Machine-learning estimates, not calculations

Crystal & Theory & Remark & Interfacial work of separation [J m-2] \\
\hline
CoSi$_{2}$ (110) on tetragonal ZrO$_{2}$ (001) & ML-r²SCAN+rVV10 & this method failed a lab check: work of separation & 1.46 \\
Ru (10-10) on K$_{2}$S (111) & ML-r²SCAN+rVV10 & this method failed a lab check: work of separation & 0.87 \\
YGe(111) on potassium hexachloroplatinate (110) & ML-r²SCAN+rVV10 & this method failed a lab check: work of separation & 1.42 \\
Cr(110) on ZrO2(100) (polar orthorhombic hafnia structure) & ML-r²SCAN+rVV10 & this method failed a lab check: a work of adhesion's change between two substrates & 2.23 \\